Machine-learning estimates for materials that may not exist (not first-principles results).

According to ML-r²SCAN+rVV10, K2Cs2GeAs3 [Cm] has an estimated band gap Eg of 0.56 eV. At the ML-DFT (r2SCAN) level, Ti2CuCs3F6 [P1] shows an estimated band gap Eg of 0.54 eV. At the ML-DFT (r2SCAN) level, IrTiCa [P4/nmm] shows an estimated band gap Eg of 0.00 eV. At the ML-r²SCAN+rVV10 level, MnCd2LaP3 [Pnma] shows an estimated band gap Eg of 0.73 eV. At the ML-r²SCAN+rVV10 level, TlNpCl6 [P-31c] shows an estimated band gap Eg of 0.91 eV. At the ML-r²SCAN+U level, Zn3BaO4 [P3121] shows an estimated band gap Eg of 2.01 eV. According to ML-DFT (r2SCAN), ZnCu6Si [P4/mmm] has an estimated band gap Eg of 0.00 eV. According to ML-DFT (r2SCAN), Y8AlC4 [P63/mmc] has an estimated band gap Eg of 0.00 eV.